Estimated by a model fitted to DFT

Calculations on TiRu(111) on top of TaS2(0001) with ML-estimated r2SCAN+rVV10 yield a work of separation of 2.66 J/m².
Calculations on NiS(11-20) on top of TiAl3(112) with ML-estimated r2SCAN+rVV10 yield a work of separation of 2.49 J/m².
With ML-estimated r2SCAN+rVV10, we obtain for TaO2(110) on top of LiCoO2(10-14) (remark: this method failed a lab check: work of separation) a work of separation of 1.35 J/m².
Calculations on Cu6Sn5(001) on top of Ag(100) with ML-estimated r2SCAN+rVV10 yield a work of separation of 1.89 J/m².
Calculations on HfGe2(021) on top of LaInO3(100) with ML-estimated r2SCAN+rVV10 (remark: this method failed a lab check: work of separation) yield a work of separation of 1.25 J/m².
With ML-estimated r2SCAN+rVV10, we obtain for Co2Al9(001) on top of BaO2(001) (remark: this method failed a lab check: work of separation) a work of separation of 4.33 J/m².
Calculations on NbAs(101) on top of InTe(110) with ML-estimated r2SCAN+rVV10 yield a work of separation of 1.87 J/m².
Calculations on BaMoO3(110) on top of Sm2O2Se(01-11) with ML-estimated r2SCAN+rVV10 (remark: this method failed a lab check: work of separation) yield a work of separation of 1.32 J/m².
With ML-estimated r2SCAN+rVV10, we obtain for Ni(001)/Ti-terminated CaTiO3(010) (remark: this method failed a lab check: a work of adhesion's change between two substrates) a work of separation of 1.79 J/m².
Calculations on InF3(01-12) on top of Ge2ON2(100) with ML-estimated r2SCAN+rVV10 yield a work of separation of 2.7 J/m².
Calculations on PtGe(001) on top of ScAl3(100) with ML-estimated r2SCAN+rVV10 yield a work of separation of 2.43 J/m².
Calculations on ThN(110) on top of CrB4(001) with ML-estimated r2SCAN+rVV10 yield a work of separation of 2.59 J/m².